Estimated by a model fitted to DFT

Substitutional tellurium on the oxygen sublattice next to a Ga_i interstitial in beta-Ga2O3 (space group C2/m) was studied in estimated HSE06, where its fixed-charge binding energy for Te_O(0) + Ga_i(+3) → Te_O–Ga_i(+3) equals 0.47 eV. A complex of one Mn atom in place of a host Al atom and Mg substituting for Al at nearest-neighbour separation in wurtzite AlN (space group P63mc) was studied in surrogate HSE06, where its binding energy (positive if they attract) (Mg_Al(-1) + Mn_Al(-1) → Mg_Al–Mn_Al(-2)) equals -0.56 eV. The O_S substitutional defect and interstitial N side by side in bulk 2H-MoS2 was studied in surrogate HSE06, where its binding energy associated with O_S(0) + N_i(0) → O_S–N_i(0) equals 0.5 eV. The nearest-neighbour pair of Ba occupying one Hf site and an interstitial H atom in polar orthorhombic HfO2 was studied in ML-predicted HSE06, where its binding energy (positive if they attract) (Ba_Hf(+1) + H_i(+1) → Ba_Hf–H_i(+2)) equals 0.24 eV. C in place of one Si atom next to Ta replacing a C atom in 3C-SiC was studied in estimated HSE06, where its binding energy associated with C_Si(0) + Ta_C(+2) → C_Si–Ta_C(+2) equals 2.01 eV. An extra, interstitial cobalt atom beside a strontium atom occupying a hafnium site in HfZrO4 (space group Pc) (an ordered alloy) was studied in ML-HSE06, where its binding energy associated with Sr_Hf(-2) + Co_i(0) → Sr_Hf–Co_i(-2) equals 0.36 eV. Sn on Ti's site next to interstitial O in anatase TiO2 was studied in ML-predicted HSE06, where its binding energy of the pair in charge state +1 equals 0 eV. Within estimated HSE06, a nearest-neighbor pair of substitutional tin on the silicon sublattice and phosphorus on the oxygen site in α-quartz SiO2 is found to have a neutral-state association energy of 1.01 eV.